Estimates for ideal, clean interfaces

Compound  Method  Remark  Work of separation [J m-2]
indium oxyfluoride (011) [Fddd]/gadolinium vanadate (100) [I4₁/amd]  ML-predicted r²SCAN+rVV10  -  1.34
SrMg(110) [Pm3̄m]/molybdenum disulfide (0001) [P6₃/mmc]  ML-predicted r²SCAN+rVV10  this method failed a lab check: work of separation  0.99
Pm-3m LaCd(100) on R-3c InBO3(10-14)  ML-predicted r²SCAN+rVV10  this method failed a lab check: work of separation  2.7
sodium lutetium sulfide (101̄4) [R3̄m]/zinc selenide (100) [F4̄3m]  ML-predicted r²SCAN+rVV10  -  0.82
Fm-3m ScN(100) on P41212 SiO2(100)  ML-predicted r²SCAN+rVV10  -  2.16
R3m InSe(0001) on P-3m1 MgI2(0001)  ML-predicted r²SCAN+rVV10  -  0.22
Hf₂Te(001) [C2/m]/AgScSe₂(101̄4) [P3̄m1]  ML-predicted r²SCAN+rVV10  this method failed a lab check: work of separation  0.99
Fm-3m Co2FeAl(110) on I4/mmm Y2BiO2(001)  ML-predicted r²SCAN+rVV10  -  2.91
P63/mmc Cr2AlC(0001) on I4/mmm Pt2Si(100)  ML-predicted r²SCAN+rVV10  -  4.36
ruthenium diantimonide (110) [Pnnm]/hafnium oxide (100) [P4₂/nmc]  ML-predicted r²SCAN+rVV10  -  0.7
P63/mmc V2GaC(10-10) on P6/mmm TaB2(10-11)  ML-predicted r²SCAN+rVV10  -  1.7
LaRh(010) [Cmcm]/PrCd(110) [Pm3̄m]  ML-predicted r²SCAN+rVV10  -  1.53
gallium arsenate (011̄2) [P3₁21]/beryllium sulfide (110) [F4̄3m]  ML-predicted r²SCAN+rVV10  -  1.26
I4/mmm Gd2BiO2(001) on C2/m Ni3Sn4(100)  ML-predicted r²SCAN+rVV10  -  2.32
thorium(100) [Fm3̄m]/cesium tellurium bromide (100) [Fm3̄m]  ML-predicted r²SCAN+rVV10  this method failed a lab check: work of separation  0.44
molybdenum(110) [Im3̄m]/beryllium selenide (100) [F4̄3m]  ML-predicted r²SCAN+rVV10  this method failed a lab check: work of separation  1.84
iridium(111) [Fm3̄m]/hafnium carbide (100) [Fm3̄m]  ML-predicted r²SCAN+rVV10  -  3.62
tungsten carbide (101̄0) [P6̄m2]/BaNb₄O₆(100) [P4/mmm]  ML-predicted r²SCAN+rVV10  -  4.87
yttrium dihydride (111) [Fm3̄m]/SrGa₄(112) [I4/mmm]  ML-predicted r²SCAN+rVV10  -  1.33
Pm(0001) [P6₃/mmc]/lanthanum(111) [Fm3̄m]  ML-predicted r²SCAN+rVV10  -  1.87
Pn-3m SiC2N4(110) on P21/c LaTaO4(001)  ML-predicted r²SCAN+rVV10  -  0.77
Re-terminated rhenium diboride (0001)/tantalum(110) interface  ML-predicted r²SCAN+rVV10  this method has passed no lab check, and failed one on pairs that react  5.9
Fm-3m Pb(100) on P-421m AgYTe2(001)  ML-predicted r²SCAN+rVV10  this method failed a lab check: work of separation  0.46
Pm-3m Ca3BiN(110) on I-42d CuInS2(110)  ML-predicted r²SCAN+rVV10  -  1.1
osmium dioxide (101)/cerium(111) interface  ML-predicted r²SCAN+rVV10  this method has passed no lab check, and failed one on pairs that react  4.9
silica(001) [P4₁2₁2]/potassium hexachlorostannate (100) [Fm3̄m]  ML-predicted r²SCAN+rVV10  -  1.58
Cmcm YGe(010) on R-3m KLaS2(10-11)  ML-predicted r²SCAN+rVV10  this method failed a lab check: work of separation  0.78
Zr₅Si₃(101̄0) [P6₃/mcm]/gallium arsenide (110) [F4̄3m]  ML-predicted r²SCAN+rVV10  this method failed a lab check: work of separation  2.44
cadmium telluride (100) [F4̄3m]/Na₃OCl(100) [Pm3̄m]  ML-predicted r²SCAN+rVV10  -  0.9
Pm-3m BaNbO3(111) on P-3m1 Pd3P2S8(0001)  ML-predicted r²SCAN+rVV10  this method failed a lab check: work of separation  0.74
NdGa₂(101̄2) [P6/mmm]/gallium(II) sulfide (0001) [P6₃/mmc]  ML-predicted r²SCAN+rVV10  this method failed a lab check: work of separation  0.77
lead iodide (0001) [P6₃mc]/sodium chloride (100) [Fm3̄m]  ML-predicted r²SCAN+rVV10  -  0.17